Estimates, from a fitted model

# ML-estimated volume per atom [Å³/atom]
TiZn2B2TeO10: 10.90
W-Au compound WAu4: 16.44
VIrC2Cl6O2: 22.9
potassium iridium iodide K2IrI6 (Fm-3m): 37.8
HgH6C3N2I2: 15.93
praseodymium gold oxide Pr3Au5O12: 13.84
thallium gold antimonide Tl0.98Au0.02Sb2 (P6/mmm): 29.6
TlCu2As2O7: 13.73
Mg5TiFe14HS28: 18.96
As5H10I3O2N3Cl4: 17.92
GeP2H16B6I2: 13.36
lithium silver aluminum selenide Li0.97Ag0.03AlSe2: 22.8
Si3Fe4.25Ni0.75: 11.16
Rb2FeHC6N6: 16.99
RbCr2MoHO9: 15.20
P-1 K9Eu3C12O32F2: 13.84